Estimated by a model fitted to DFT

At the ML-estimated HSE06 level, As on Si's site next to Sc on C's site in 4H-SiC shows a complex binding energy for total charge +2 of 0.45 eV.
According to surrogate HSE06, a complex of a vacant Ga site and an extra, interstitial Mn atom in wurtzite GaN has a binding energy for v_Ga(0) + Mn_i(+2) → v_Ga–Mn_i(+2) of 3.89 eV.
At the surrogate HSE06 level, Ta replacing a Zn atom beside Al on the Zn site in wurtzite ZnO shows a binding energy (Fermi level at mid-gap) of -1.29 eV.
At the ML-estimated HSE06 level, a Ga_Al substitution next to a hydrogen atom at an interstitial site in w-AlN shows a binding energy for Ga_Al(0) + H_i(-1) → Ga_Al–H_i(-1) of 0.06 eV.
According to ML-estimated HSE06, the nearest-neighbour configuration of the Ca_B substitutional defect and the C interstitial in h-BN has a binding energy (positive if they attract) (between neutral defects) of 2.75 eV.
At the ML-predicted HSE06 level, an Al_Si substitution next to a Pd atom occupying a Si site in diamond cubic Si [Fd-3m] shows a pair binding energy at total charge 0 of 0.91 eV.
At the ML-predicted HSE06 level, the nearest-neighbour pair of the Zn_Si substitutional defect and Fe on the Si sublattice in alpha-quartz SiO2 [P3221] shows a defect-pair binding energy for Fe_Si(0) + Zn_Si(-1) → Fe_Si–Zn_Si(-1) of 1.09 eV.
According to estimated HSE06, the C_Hf substitutional defect immediately neighbouring an interstitial Li atom in monoclinic HfO2 has a charge-conserving binding energy for C_Hf(+1) + Li_i(+1) → C_Hf–Li_i(+2) of 1.05 eV.
According to ML-predicted HSE06, Re on the W sublattice immediately neighbouring Na occupying one W site in 2H-WSe2 has a binding energy (Fermi level at mid-gap) of 1.14 eV.
At the ML-HSE06 level, a F_i interstitial paired with a Mn_i interstitial in bixbyite In2O3 [Ia-3] shows a pair binding energy for a Fermi level at mid-gap of 1.29 eV.
According to ML-HSE06, the Be_Ge substitutional defect as a nearest neighbour of the Nb-on-Ge substitution in quartz-type GeO2 has a reaction energy gain for Be_Ge(0) + Nb_Ge(+1) → Be_Ge–Nb_Ge(+1) of 0.67 eV.
At the ML-HSE06 level, Zn occupying one La site in the first coordination shell of the Ta-on-La substitution in rhombohedral LaAlO3 shows a binding energy (positive if they attract) (Fermi level at the valence band's top) of 0.25 eV.
At the ML-HSE06 level, Li in place of one Al atom paired with a H_i interstitial in α-Al2O3 shows a binding energy with pair and constituents neutral of 6.26 eV.
At the surrogate HSE06 level, the first-neighbour pair formed by a single P atom replacing O and the As_Y substitutional defect in cubic Y2O3 [Ia-3] shows a binding energy (positive if they attract) (As_Y(+2) + P_O(+3) → As_Y–P_O(+5)) of 1.4 eV.
At the ML-predicted HSE06 level, a nearest-neighbor pair of sulfur substituting for phosphorus and niobium in place of one indium atom in zinc-blende InP [F-43m] shows a binding energy (Fermi level at the conduction band's bottom) of 0.35 eV.
According to ML-predicted HSE06, P on Zr's site next to P on Zr's site in HfZrO4 [Pc] (an ordered alloy) has a binding energy for E_F pinned at the host's own trapped hole's level of 0.7 eV.